Estimates, from a fitted model

The room-temperature ML-estimated elastic stiffness c_12 of YAsS4 comes to 11.9 gigapascals.
Hf2Cr3Cl17 (ML-estimated C12: 6.4 GPa)